Estimates, from a fitted model

For each compound: ML-estimated ΔH_f [eV/atom]; ML-estimated atomic volume [Å³]; ML-estimated room-temperature thermal conductivity [W/(m K)]; ML-estimated shear modulus [GPa]
CBrO -0.46 20 2.4 5.7
Yb₂SiSO₄ -3.2 13.2 3.4 60
BaP -1.2 33 1.8 19.9
RbCeF4 -4.0 17.1 1.8 24.4
Ti₃SiO₈ -3.2 11.1 4.1 72
Fe₁.₆₆Cu₀.₃₄O₃ -1.6 10.2 7.0 64
KBa₄B₃O₉ -3.0 15.7 1.6 22.3
Br₆F₆ -0.58 22 1.3 6.0